Machine-learning estimates, not calculations

estimated HSE06 run on c-In2O3, Li on In's site next to Re on In's site finished: pair binding energy (Li_In(-2) + Re_In(+2) → Li_In–Re_In(0)) = 1.9 eV
ML-predicted r2SCAN run on C, Mn_C + V_C complex in charge state +2, diamond-cubic finished: migration barrier = 7.16 eV
ML-predicted HSE06 run on cubic Y2O3 (space group Ia-3), Mo on Y's site next to interstitial vanadium (V, which isn't a vacancy) finished: binding energy Eb for Fermi energy at mid-gap (positive = bound) = 0.08 eV
ML-predicted HSE06 run on anatase TiO2, nearest-neighbor pair of an O_Ti substitution and an Ag atom occupying a Ti site finished: binding energy (positive if they attract) (between neutral defects) = 1.4 eV
ML-HSE06 run on 4H-SiC, Sc-on-Si substitution adjacent to an interstitial H atom finished: neutral binding energy = 3.55 eV
surrogate HSE06 run on β-Si3N4, Hf on Si's site next to S on N's site finished: binding energy associated with Hf_Si(0) + S_N(0) → Hf_Si–S_N(0) = 0.91 eV
ML-estimated HSE06 run on theta-Al2O3 (space group C2/m), Cl_O-Fe_i complex finished: equilibrium binding energy at mid-gap = -0.51 eV
ML-HSE06 run on HfZrO4 (space group Pc), single Mn interstitial paired with a single Na atom replacing Zr at nearest-neighbour distance, an ordered alloy (remark: shallow levels aren't counted) finished: energy of the 0/-1 transition below the conduction band bottom = 2.74 eV